Task: estimate the ML-r²SCAN result for BeN/a-HfSiO4, with 7 O/nm² at the interface (remark: a learned potential made the glass).
Answer: rigid work of separation 2.8 J m⁻²

Task: estimate the ML-r²SCAN result for PdBi on amorphous HfO2 (remark: a learned potential made the glass).
Answer: rigid work of separation 0.1 J m⁻²

Q: What does ML-r²SCAN give for crystalline Sr3Ti/a-HfO2 (remark: a learned potential made the glass)?
A: The rigid work of separation is 3.0 J m⁻².

Task: estimate the ML-r²SCAN result for crystalline Pt3Ru/a-SiO2 (remark: a learned potential made the glass).
Answer: rigid work of separation 0.5 J m⁻²

Task: estimate the ML-r²SCAN result for AgIn/a-Al2O3, with 2 O/nm² at the interface (remark: a learned potential made the glass).
Answer: rigid work of separation 1.7 J m⁻²

Task: estimate the ML-r²SCAN result for Hf3Nb on amorphous HfSiO4 (remark: a learned potential made the glass).
Answer: rigid work of separation 3.0 J m⁻²

Q: What does ML-r²SCAN give for crystalline Ti3MoC4/a-HfO2 (remark: a learned potential made the glass)?
A: The rigid work of separation is 1.4 J m⁻².

Q: What does ML-r²SCAN give for crystalline Ir3Tc on amorphous ZrO2 with 4.5 O/nm² between them (remark: a learned potential made the glass)?
A: The rigid work of separation is 2.1 J m⁻².

Q: What does ML-r²SCAN give for Lu3Sn on amorphous SiO2 (remark: a learned potential made the glass)?
A: The rigid work of separation is 2.3 J m⁻².

Q: What does ML-r²SCAN give for crystalline V3Mo on amorphous Al2O3 (remark: a learned potential made the glass)?
A: The rigid work of separation is 3.3 J m⁻².

Q: What does ML-r²SCAN give for TaLu/a-Al2O3 (remark: a learned potential made the glass)?
A: The rigid work of separation is 3.6 J m⁻².

Task: estimate the ML-r²SCAN result for Re3Ru on amorphous Al2O3 with 4.5 O/nm² between them (remark: a learned potential made the glass).
Answer: rigid work of separation 1.8 J m⁻²

Task: estimate the ML-r²SCAN result for PtNi/a-ZrO2 (remark: a learned potential made the glass).
Answer: rigid work of separation 1.8 J m⁻²

Task: estimate the ML-r²SCAN result for Au3Pt/a-HfSiO4, with 7 O/nm² at the interface (remark: a learned potential made the glass).
Answer: rigid work of separation 1.6 J m⁻²

Q: What does ML-r²SCAN give for Ru3Nb on amorphous Al2O3 (remark: a learned potential made the glass)?
A: The rigid work of separation is 2.0 J m⁻².

Task: estimate the ML-r²SCAN result for Co3Os/a-ZrO2 (remark: a learned potential made the glass).
Answer: rigid work of separation 2.2 J m⁻²